# A fitted model's guesses for possibly hypothetical materials

Calculations on TaK₂PN₄ (No. 20) with ML-r2SCAN+rVV10 yield a hole mass of 1.62 m_e.